Rough figures, taken from calculations and perturbed at random

- α-Al2O3 (R-3c), nearest-neighbour configuration of Zr occupying one Al site and the La-on-Al substitution: approximate HSE06 +2/+1 ionization level above the VBM 0.34 eV
- monoclinic HfO2, Ti at a Hf site next to a F atom at an interstitial site: approximate HSE06 (remark: Ti_Hf–F_i can rearrange into a lower defect) energy of the -1/-2 transition above the valence band top 4.29 eV
- α-quartz SiO2, Sn-on-Si substitution in the first coordination shell of an extra O atom between lattice sites: approximate HSE06 (remark: the host may rearrange around Sn_Si–O_i(-1)) transition level above valence band (-1/-2) 4.51 eV